Machine-learning estimates, not calculations

NdBO3(100) on ZnPdF6(0001) was studied in ML-estimated r2SCAN+rVV10, where its work of interfacial separation equals 1.5 J m⁻².
Within ML-estimated r2SCAN+rVV10, Fm-3m ThN(100) on Pcca BiGaO3(100) (remark: this method failed a lab check: work of separation) is found to have a work of interfacial separation of 3.1 J m⁻².
Within ML-estimated r2SCAN+rVV10, TiNb3O6(10-11) on SrCN2(01-12) is found to have a work of interfacial separation of 1.5 J m⁻².
Within ML-estimated r2SCAN+rVV10, the Pt3Sn(111)–V-terminated 211 MAX-structured V2AlC(0001) interface (remark: this method has passed no lab check, and failed one on pairs that react) is found to have a work of separation (WoS) of 4.9 J m⁻².
ScB2(10-11) on HfSiO4(101) was studied in ML-estimated r2SCAN+rVV10 (remark: this method failed a lab check: work of separation), where its work of interfacial separation equals 1.7 J m⁻².
Fd-3m Ge(111) on C2/m Y2Si2O7(010) was studied in ML-estimated r2SCAN+rVV10, where its work of interfacial separation equals 0.7 J m⁻².
TiW(111) [bcc (111)] on AgI(111)A was studied in ML-estimated r2SCAN+rVV10 (remark: this method failed a lab check: work of separation), where its work of interfacial separation equals 1.9 J m⁻².
P63/mmc Ru2B3(10-12) on P63/mmc PdTe(10-11) was studied in ML-estimated r2SCAN+rVV10, where its work of interfacial separation equals 2.5 J m⁻².
Mg(0001) on ZrOS(100) was studied in ML-estimated r2SCAN+rVV10 (remark: this method failed a lab check: work of separation), where its work of interfacial separation equals 1.3 J m⁻².
ScSb(100) on CoF2(101) was studied in ML-estimated r2SCAN+rVV10 (remark: this method failed a lab check: work of separation), where its work of interfacial separation equals 0.9 J m⁻².
Within ML-estimated r2SCAN+rVV10, tetragonal GeO2(100) on Te2SO7(110) is found to have a work of interfacial separation of 0.4 J m⁻².
ThNi2(0001) on Ru4Si3(001) was studied in ML-estimated r2SCAN+rVV10, where its work of interfacial separation equals 4.1 J m⁻².
Within ML-estimated r2SCAN+rVV10, Ni3Sn4(100) on Ta2N(10-10) is found to have a work of interfacial separation of 3.5 J m⁻².
Within ML-estimated r2SCAN+rVV10, tetragonal GeO2(100) on InBr(010) is found to have a work of interfacial separation of 0.4 J m⁻².
SnO2(110) on FeF2(001) was studied in ML-estimated r2SCAN+rVV10, where its work of interfacial separation equals 1.8 J m⁻².
Within ML-estimated r2SCAN+rVV10, MoSi2(101) on CoPt(100) is found to have a work of interfacial separation of 4.3 J m⁻².
Pm(0001) on PrPt2(110) was studied in ML-estimated r2SCAN+rVV10, where its work of interfacial separation equals 3.2 J m⁻².
P-6m2 NbN(10-10) on Cmmm Nb5B6(010) was studied in ML-estimated r2SCAN+rVV10, where its work of interfacial separation equals 3.9 J m⁻².
Within ML-estimated r2SCAN+rVV10, NiAs(10-10) on MgPd(110) is found to have a work of interfacial separation of 2 J m⁻².
Pt2B(10-10) on InGaP2(100) [zincblende (110)] was studied in ML-estimated r2SCAN+rVV10 (remark: this method failed a lab check: work of separation), where its work of interfacial separation equals 1.9 J m⁻².
SrMg(110) on Fe3Al2Si4(010) was studied in ML-estimated r2SCAN+rVV10, where its work of interfacial separation equals 2.2 J m⁻².
YPt3(110) on InN(11-20) was studied in ML-estimated r2SCAN+rVV10 (remark: this method failed a lab check: work of separation), where its work of interfacial separation equals 2.5 J m⁻².
Sc3InN(111) on Cu3Sn(001) was studied in ML-estimated r2SCAN+rVV10, where its work of interfacial separation equals 2.6 J m⁻².
P6/mmm MgB2(10-10) on Fm-3m KCl(100) was studied in ML-estimated r2SCAN+rVV10 (remark: this method failed a lab check: work of separation), where its work of interfacial separation equals 0.5 J m⁻².
Be2C(111) on Cu3PSe4(110) was studied in ML-estimated r2SCAN+rVV10, where its work of interfacial separation equals 0.6 J m⁻².
TiB(210) on body-centered cubic W(100) was studied in ML-estimated r2SCAN+rVV10, where its work of interfacial separation equals 6.1 J m⁻².
Within ML-estimated r2SCAN+rVV10, TaRu(110) on Pd(100) is found to have a work of interfacial separation of 5.6 J m⁻².
Within ML-estimated r2SCAN+rVV10, HfC(100) on Ta(110) is found to have a work of interfacial separation of 3.7 J m⁻².
Within ML-estimated r2SCAN+rVV10, YP(100) on LaOF(100) (remark: this method failed a lab check: work of separation) is found to have a work of interfacial separation of 1.2 J m⁻².
Within ML-estimated r2SCAN+rVV10, TmAu(100) on NbIr3(100) is found to have a work of interfacial separation of 4.5 J m⁻².
P63/mmc Tb(10-10) on P63/mmc Mg(0001) was studied in ML-estimated r2SCAN+rVV10, where its work of interfacial separation equals 1.7 J m⁻².
Mo2C(010) on BaAg2(011) was studied in ML-estimated r2SCAN+rVV10, where its work of interfacial separation equals 2 J m⁻².